Pt₂Ga₆Al (P6̄m2) | ML-r2SCAN | solar absorptance of an opaque sample 27.8 %
TaVMoRu (R3) | ML-r2SCAN | mean imaginary part of the interband dielectric function from 800 to 2500 nm 58.8